# Machine-learning estimates (not simulated directly)

[ML-r2SCAN+rVV10] tetragonal InGaAs2(112) [zincblende (110)]/orthorhombic SrCO3(001) (remark: this method failed a lab check): interface separation energy = 0.4 J/m²
[ML-r2SCAN on a learned potential's paths] AgCd2GaTe4 [Pmn21], Ag migration by the interstitial mechanism, charge: 1, path: the easiest: migration energy barrier = 0.3 eV
[ML-DFT (r2SCAN)] K2PaNbO6 [P4mm, No. 99]: G = 57 GPa
[ML-DFT (r2SCAN)] a-Co-Zr-B (26 at.% Zr and 18 at.% B, balance Co) (remark: a learned potential made the glass): dens. = 7.7 g cm⁻³
[ML-DFT (r2SCAN)] Sr3Si4Sn2 [P-62m, No. 189]: Drude plasma frequency = 3.5 eV
[ML-r2SCAN+rVV10] LiVRhIn [F-43m]: direction-averaged phonon thermal conductivity of the isotopically pure crystal at 300 K from the Boltzmann transport equation with r2SCAN = 10 W m⁻¹ K⁻¹
[ML-r2SCAN with HSE06 band edges] Li7TaO6 [Pc, No. 7], O_i center, in the growth that favours it most (remark: further charges may be stable): defect formation energy at mid-gap = 1.7 eV
[ML-r2SCAN+rVV10 with HSE06 band edges] tetragonal CaMoO4(001) on a zircon-type HfSiO4(101) substrate, coincidence cell 2: Ev(CaMoO4) - Ev(HfSiO4) = -1.0 eV
[ML-DFT (r2SCAN)] LuHfC2 [P4/mmm]: G = 135 GPa
[ML-r2SCAN, from the Fermi surface] Y2RuZn [Fm-3m, No. 225]: average plasma frequency ωp = 4.8 eV
[ML-r2SCAN+rVV10 with HSE06 band edges] P63/mmc Sr(0001) on F-43m InSb(111)B, fit 2 (remark: this method failed a lab check): n-type Schottky barrier = -0.2 eV
[ML-r2SCAN+rVV10 with HSE06 band edges] Fm-3m Co2MnSi(110) on P63/mmc WS2(0001) (remark: this method failed a lab check): n-type Schottky barrier = 0.6 eV
[ML-DFT (r2SCAN)] Mo10Al15Ir14Zn21 [C2/m, No. 12]: G = 82 GPa
[ML-HSE06 + spin-orbit coupling] Ge0.625Si0.375/Ge0.90625Si0.09375 interface on GaAs0.375Sb0.625(001) (remark: this method failed a lab check): Ec(Si0.09375Ge0.90625) - Ec(Si0.375Ge0.625) = 0.1 eV
[ML-RPBE] W2P (001) surface [I41/amd, No. 141]: RPBE-calculated adsorption energy E_ads for CO = -1.4 eV
[ML-DFT (r2SCAN)] Ca4InNi8P8 [P1] (remark: without LO-TO splitting): highest optical phonon frequency at Γ = 392 cm^-1